Estimates from a network trained on simulations for real and hypothetical materials (not simulated directly)

Calculations on Ba6Te3MoSe2O18 (Cm) with ML-r2SCAN+U yield an energy separation to the next conduction band of the same spin of 0.19 eV.